Estimated by a model fitted to DFT

I-42d CuInSe2(110) on Fm-3m PbF2(110)
functional: ML-predicted r2SCAN+rVV10
interface separation energy: 0.63 J/m^2